Rough figures, taken from calculations and perturbed at random

[approximate HSE06] w-AlN, Sc occupying one Al site in the first coordination shell of B on the Al sublattice: ε(+1/0) above the valence band maximum = 1.26 eV